Machine-learning estimates.

With ML-r2SCAN with HSE06 band edges, we obtain for a vacancy on the Be sublattice (V_Be) in tetragonal BeZnSn2As4 (No. 82) (remark: further charges may be stable) an acceptor level (0/−1) above Ev of 0.2 eV.

With ML-r2SCAN+rVV10, we obtain for triclinic FrK7Sc4Bi4Te14S2 (No. 2) a conduction-band effective mass of 0.7 m_e.

Calculations on the (11-22) surface of trigonal LiGeSbTe3 (No. 156) (from the bulk band edges) with ML-r2SCAN+rVV10 yield an ionisation energy of 4.8 eV.

Calculations on hexagonal vanadium dioxyfluoride (No. 176) with ML-r2SCAN yield a conduction-band effective mass of 6 m_e.

With ML-r2SCAN+rVV10 with HSE06 band edges, we obtain for MgSc2S4 (100) contacted by δ-NbN (100) (remark: this method failed a lab check) a φBn of 0.4 eV.

Calculations on monoclinic SrMnPoPb3O9 (No. 15) (at 300 K) with ML-r2SCAN yield an isotopically pure κph of 1.1 W/(m·K).

Calculations on monoclinic K3Sr2InO6 (No. 12) with ML-r2SCAN yield a ΔHf of -1.9 eV per atom.

With ML-r2SCAN+rVV10, we obtain for glassy B86N14 (2.301 g/cm3) (remark: a learned potential made the glass) a Young's modulus E of 297 GPa.

With ML-r2SCAN+rVV10, we obtain for P-421m BaTe3(100) on P-3m1 MgO2H2(0001) (remark: this method failed a lab check) a separation work of 0.2 J/m².

Calculations on substitutional Ge on the Hg site (Ge_Hg) in tetragonal HgPC2 (No. 122) with ML-r2SCAN with HSE06 band edges (remark: further charges may be stable) yield a donor level (+1/0) above Ev of 1.1 eV.

Calculations on glassy Ge31Se38Te31 with ML-r2SCAN with HSE06's shift (remark: a learned potential made the glass; this method failed a lab check) yield an estimated optical band gap (Tauc) of 0.9 eV.

With ML-r2SCAN+rVV10, we obtain for amorphous Hf57Ba36Bi7 oxide (remark: a learned potential made the glass) a per-atom formation energy of -3.4 eV per atom.